Machine-learning estimates, not calculations

cubic SiC2N4 (100)/cubic BaZrO3 (100) interface / ML-predicted r2SCAN+rVV10 / work of separation 1.09 J/m²
cubic Ag (110)/tetragonal W5Si3 (110) interface / ML-predicted r2SCAN+rVV10 / work of separation 2.49 J/m²
Al (111)/C-terminated Ti3AlC (111) interface / ML-predicted r2SCAN+rVV10 (remark: this method has passed no lab check, and failed one on pairs that react) / work of separation 3.11 J/m²
Fd-3m LaNi2(100) on Ibam Ba2ZnBi2(010) / ML-predicted r2SCAN+rVV10 (remark: this method failed a lab check: work of separation) / work of separation 1.39 J/m²
orthorhombic Ti6Ge5 (010)/hexagonal Mg (0001) interface / ML-predicted r2SCAN+rVV10 / work of separation 1.74 J/m²
cubic ZrRh3 (111)/hexagonal Na3Sb (10-10) interface / ML-predicted r2SCAN+rVV10 (remark: this method failed a lab check: work of separation) / work of separation 1.23 J/m²
hexagonal Pt2Ge (10-11)/cubic Ni3Si (100) interface / ML-predicted r2SCAN+rVV10 / work of separation 3.93 J/m²
Cmc21 Ca3Ti2O7(100) on I-42d ZnGeP2(100) / ML-predicted r2SCAN+rVV10 / work of separation 1.09 J/m²
cubic Au (100)/tetragonal MnF2 (101) interface / ML-predicted r2SCAN+rVV10 (remark: this method failed a lab check: work of separation) / work of separation 0.57 J/m²
hexagonal Os (10-11)/orthorhombic Al4CO4 (110) interface / ML-predicted r2SCAN+rVV10 (remark: this method failed a lab check: work of separation) / work of separation 1.35 J/m²
orthorhombic BaI2 (001)/orthorhombic CsS (010) interface / ML-predicted r2SCAN+rVV10 / work of separation 0.48 J/m²
hexagonal NdGa2 (0001)/cubic ZrRu (110) interface / ML-predicted r2SCAN+rVV10 / work of separation 3.22 J/m²
cubic SrTl (111)/tetragonal Pa (110) interface / ML-predicted r2SCAN+rVV10 / work of separation 1.89 J/m²
Fd-3m C(100) on I41/a CaWO4(001) / ML-predicted r2SCAN+rVV10 / work of separation 1.25 J/m²
cubic LaTe (100)/tetragonal Fe2B (001) interface / ML-predicted r2SCAN+rVV10 / work of separation 1.97 J/m²
cubic YZn (100)/cubic MgAu (110) interface / ML-predicted r2SCAN+rVV10 / work of separation 2.31 J/m²
hexagonal TaB2 (10-11)/cubic Cs (111) interface / ML-predicted r2SCAN+rVV10 / work of separation 0.72 J/m²
cubic Ag (111)/tetragonal InGaP2 (100) [zincblende (110)] interface / ML-predicted r2SCAN+rVV10 (remark: this method failed a lab check: work of separation) / work of separation 1.22 J/m²
cubic K2S (111)/rhombohedral MgAl2Se4 (0001) interface / ML-predicted r2SCAN+rVV10 / work of separation 0.17 J/m²
orthorhombic Cu3Al (021)/orthorhombic Pt2Ge3 (100) interface / ML-predicted r2SCAN+rVV10 / work of separation 2.7 J/m²
cubic Nb3Pt (110)/orthorhombic BaI2 (100) interface / ML-predicted r2SCAN+rVV10 (remark: this method failed a lab check: work of separation) / work of separation 0.94 J/m²
tetragonal Bi2OS2 (001)/hexagonal WS2 (0001) interface / ML-predicted r2SCAN+rVV10 / work of separation 0.36 J/m²
rhombohedral InSe (0001)/trigonal Pr2O2S (0001) interface / ML-predicted r2SCAN+rVV10 / work of separation 0.5 J/m²
orthorhombic BaI2 (100)/tetragonal Ca4Bi2O (001) interface / ML-predicted r2SCAN+rVV10 / work of separation 0.36 J/m²
Pm-3m HoRh(110) on P63/mmc Mg(10-11) / ML-predicted r2SCAN+rVV10 / work of separation 1.95 J/m²
cubic RuSe2 (100)/rhombohedral Tl2O (0001) interface / ML-predicted r2SCAN+rVV10 / work of separation 0.52 J/m²
cubic K2Pt (111)/tetragonal GeO2 (101) interface / ML-predicted r2SCAN+rVV10 / work of separation 0.81 J/m²
P4/mmm NbIr(101) on R-3m KNdTe2(10-14) / ML-predicted r2SCAN+rVV10 (remark: this method failed a lab check: work of separation) / work of separation 1.49 J/m²
tetragonal CuAl2 (101)/orthorhombic LaScO3 (001) interface / ML-predicted r2SCAN+rVV10 (remark: this method failed a lab check: work of separation) / work of separation 1.57 J/m²
I4/mmm La2BiO2(101) on Pm-3m VTc(110) / ML-predicted r2SCAN+rVV10 / work of separation 2.31 J/m²
tetragonal W5Si3 (101)/cubic CoAl (110) interface / ML-predicted r2SCAN+rVV10 / work of separation 3.99 J/m²
rhombohedral NiTiO3 (10-11)/monoclinic MgWO4 (010) interface / ML-predicted r2SCAN+rVV10 / work of separation 0.95 J/m²